Estimated by a model fitted to DFT

Within surrogate r²SCAN+rVV10, the Zr(0001)/V-terminated V$_2$AlC(0001) interface (remark: this method has passed no lab check, and failed one on pairs that react) is found to have a W$_{sep}$ of 4.36 J/m2.
an Ag(111) (Fm-3m)/Ta(100) (Im-3m) junction was studied in surrogate r²SCAN+rVV10, where its W$_{sep}$ equals 2.87 J/m2.
a K(100) (Im-3m)/ScAlO$_3$(100) (Pnma) junction was studied in surrogate r²SCAN+rVV10 (remark: this method failed a lab check: work of separation), where its W$_{sep}$ equals 0.66 J/m2.
Within surrogate r²SCAN+rVV10, an Al(110) (Fm-3m)/TiTc(111) (Pm-3m) junction is found to have a W$_{sep}$ of 5.48 J/m2.
Within surrogate r²SCAN+rVV10, a LiTl(110) (Pm-3m)/TiAlN$_2$(001) (P4/mmm) [rock salt (100)] junction is found to have a W$_{sep}$ of 1.33 J/m2.
P-3m1 HfTe2(0001) on Fm-3m RbBr(110) was studied in surrogate r²SCAN+rVV10 (remark: this method failed a lab check: work of separation), where its W$_{sep}$ equals 0.2 J/m2.
P63/mmc Ta2GaC(0001) on R-3m Tl2O(0001) was studied in surrogate r²SCAN+rVV10 (remark: this method failed a lab check: work of separation), where its W$_{sep}$ equals 1.47 J/m2.
Within surrogate r²SCAN+rVV10, a Hf$_3$Ge$_2$(110) (P4/mbm)/CsAu(110) (Pm-3m) junction (remark: this method failed a lab check: work of separation) is found to have a W$_{sep}$ of 1.77 J/m2.
Within surrogate r²SCAN+rVV10, a SrGa$_4$(103) (I4/mmm)/CdS(10-10) (P6$_3$mc) junction (remark: this method failed a lab check: work of separation) is found to have a W$_{sep}$ of 0.88 J/m2.
a LuRh$_2$(100) (Fd-3m)/Au(100) (Fm-3m) junction was studied in surrogate r²SCAN+rVV10, where its W$_{sep}$ equals 3.6 J/m2.
a Mo$_3$Al$_2$C(110) (P4$_1$32)/NbIr(110) (P4/mmm) junction was studied in surrogate r²SCAN+rVV10, where its W$_{sep}$ equals 4.56 J/m2.
Within surrogate r²SCAN+rVV10, a MgAu(111) (Pm-3m)/Ni(100) (Fm-3m) junction is found to have a W$_{sep}$ of 2.98 J/m2.
Within surrogate r²SCAN+rVV10, P3121 IrGe4(10-10) on Fm-3m CaS(100) (remark: this method failed a lab check: work of separation) is found to have a W$_{sep}$ of 0.69 J/m2.
Pm-3m LaZn(110) on P4/mmm CuAu(001) was studied in surrogate r²SCAN+rVV10, where its W$_{sep}$ equals 2.88 J/m2.
Within surrogate r²SCAN+rVV10, NiAl(110) on Ga2O3(010) (β-gallia structure) (remark: this method failed a lab check: a work of adhesion's change between two substrates) is found to have a W$_{sep}$ of 2.78 J/m2.
a RbF(100) (Fm-3m)/TlErS$_2$(0001) (R-3m) junction was studied in surrogate r²SCAN+rVV10, where its W$_{sep}$ equals 0.16 J/m2.
a Nb$_2$AlC(0001) (P6$_3$/mmc)/KLaO$_2$(10-14) (R-3m) junction was studied in surrogate r²SCAN+rVV10 (remark: this method failed a lab check: work of separation), where its W$_{sep}$ equals 1.02 J/m2.
a RuAl(110) (Pm-3m)/ScTaO$_4$(110) (P2/c) junction was studied in surrogate r²SCAN+rVV10 (remark: this method failed a lab check: work of separation), where its W$_{sep}$ equals 1.3 J/m2.
the Ca(111)/YAlO$_3$(010) interface was studied in surrogate r²SCAN+rVV10 (remark: this method failed a lab check: a work of adhesion's change between two substrates), where its W$_{sep}$ equals 2.72 J/m2.
Within surrogate r²SCAN+rVV10, a TiAl$_3$(001) (I4/mmm)/Sb(0001) (R-3m) junction is found to have a W$_{sep}$ of 1.58 J/m2.
Within surrogate r²SCAN+rVV10, a Pd(100) (Fm-3m)/Y$_2$GeO$_5$(20-1) (C2/c) junction (remark: this method failed a lab check: work of separation) is found to have a W$_{sep}$ of 1.25 J/m2.
a Ni$_3$P(110) (I-4)/SrCl$_2$(110) (Fm-3m) junction was studied in surrogate r²SCAN+rVV10 (remark: this method failed a lab check: work of separation), where its W$_{sep}$ equals 0.55 J/m2.
Within surrogate r²SCAN+rVV10, a Ta$_2$C(01-11) (P-3m1)/AuZn(110) (Pm-3m) junction is found to have a W$_{sep}$ of 2.81 J/m2.
a W$_2$C(101) (Pbcn)/V$_3$Sb(111) (Pm-3n) junction was studied in surrogate r²SCAN+rVV10, where its W$_{sep}$ equals 5.36 J/m2.
an Ag$_2$MoO$_4$(110) (Fd-3m)/ZrO$_2$(100) (P4$_2$/nmc) junction was studied in surrogate r²SCAN+rVV10, where its W$_{sep}$ equals 1.24 J/m2.
Within surrogate r²SCAN+rVV10, a MnSb(10-10) (P6$_3$/mmc)/Pt(100) (Fm-3m) junction is found to have a W$_{sep}$ of 3.39 J/m2.
a Ta(100) (Im-3m)/MgAg(111) (Pm-3m) junction was studied in surrogate r²SCAN+rVV10, where its W$_{sep}$ equals 3.02 J/m2.
a LaMg$_2$(100) (Fd-3m)/ScGe(010) (Cmcm) junction was studied in surrogate r²SCAN+rVV10, where its W$_{sep}$ equals 1.45 J/m2.
Within surrogate r²SCAN+rVV10, a WS$_2$(0001) (P6$_3$/mmc)/CaMg$_2$Sb$_2$(10-11) (P-3m1) junction is found to have a W$_{sep}$ of 0.35 J/m2.
a ZrH$_2$(101) (I4/mmm)/PrB$_6$(111) (Pm-3m) junction was studied in surrogate r²SCAN+rVV10, where its W$_{sep}$ equals 2.05 J/m2.
Within surrogate r²SCAN+rVV10, Pm-3m PaIr3(100) on Pm-3m NiAl(110) is found to have a W$_{sep}$ of 4.42 J/m2.
a GeSb$_2$Te$_4$(0001) (R-3m)/C(111) (Fd-3m) junction was studied in surrogate r²SCAN+rVV10, where its W$_{sep}$ equals 1.41 J/m2.